Rough figures, taken from calculations and perturbed at random

crystal  symmetry  system  theory  result
CaF2  Fm-3m  complex of Na at a Ca site and the F vacancy  approximate HSE06  neutral complex dissociation energy 7.29 eV
4H-SiC  -  O on C's site next to interstitial F  approximate HSE06  reaction energy gain for O_C(+1) + F_i(-1) → O_C–F_i(0) 2.05 eV